A fitted model's guesses (not calculations):

NpPtDyO6 (P-31c) by ML-r2SCAN and HSE06 => low-frequency dielectric constant 16.0
Ba0.5Sr0.5TiO3/BaSnO3 on LaScO3(001) by an ML model of a dielectric-dependent hybrid + SOC (remark: this method failed a lab check) => conduction band offset (BaSnO3 relative to Ba0.5Sr0.5TiO3) -0.56 eV
RbAgCeCl6(11-22) surface (P-31c) by ML-r2SCAN+rVV10 => surface formation energy 0.23 J/m²
Zn7Hf(BO3)6(02-21) surface (R-3), from the bulk band edges by ML-r2SCAN => ionization potential (IP) 7.32 eV
Pm-3m TbHg(100)/P4mm BaTiO3(110) by ML-r2SCAN+rVV10 with HSE06 band edges (remark: this method failed a lab check; 4f levels left out) => electron Schottky barrier -0.01 eV
Rh(001) deposited on PtSi(111) (MnP structure) by ML-r2SCAN+rVV10 (remark: this method failed a lab check) => ideal work of separation (W_sep) 4.27 J/m²
Nb2KrF12(0 0 1) surface (P-1) by ML-r2SCAN+rVV10 => ionization potential (IP) 10.27 eV
PbSnO3/K0.5Na0.5NbO3 on PrScO3(001) by an ML model of a dielectric-dependent hybrid + SOC (remark: this method failed a lab check) => conduction band offset (K0.5Na0.5NbO3 relative to PbSnO3) -0.56 eV